Estimated by a model fitted to DFT

Within ML-predicted HSE06 hybrid DFT, boron substituting for hafnium complexed with a carbon interstitial defect in baddeleyite-type HfO2 (remark: shallow levels aren't counted) is found to have a (-/3-) level relative to the valence band maximum of 4.14 eV.